Estimates, from a fitted model

For each compound: ML-estimated atomic volume [Å³]; ML-estimated Debye temperature Θ_D [kelvin]; ML-estimated highest optical mode frequency [cm⁻¹]
TeCoPO5 12.8 378 1100
Ca₃PH₃Se₂O₁₁ 12.3 383 1800
Ga₂CuI₈ 39 120 230
CdRuF₆ 14.0 242 620
NaCd0.37Si1.63S4 23 267 600
NaHg₂AsO₄ 15.6 202 790
V(PF₆)₂ 13.6 241 1000
H₁₄WS₂N₄O₆ 9.8 285 3100
NdSbGe₂O₇ 14.2 356 860
NdTa₂S₆Se₂Au₂ 22 206 390
CsErHgTe₃ (Cmcm, #63) 36 128 170
CoGe2 14.4 397 270
PrMn7Nb3B5 12.0 532 660
C4O4N2Cr4Cl3 15.8 307 1800
C₅H₇F₃AgO₂V 10.6 258 3200
La2PrIO4 19.8 268 550
Li12Al1.05Cr1.95Si4 15.5 490 480
CdNaBiS₃ 24 213 300
Ge₂Bi₄S₃O₇ 16.6 280 680
La₃PdBi₅ 30 167 140
Dy₅Pt₉C₂ 17.3 258 440
P10C6Y 19.4 325 1300
Ni₂P₂Ag 13.4 320 430
TlCoH₄SO₆Cl 12.7 271 2900